Crystal & Symmetry & Functional & Predicted energy gap [eV] \\
\hline
monoclinic BeAl$_{4}$S$_{7}$ & C2/m & ML-GW (G₀W₀@r2SCAN) & 2.99 \\
Cs2UHOF5 & P21/c & ML-hybrid DFT (HSE06) & 4.23 \\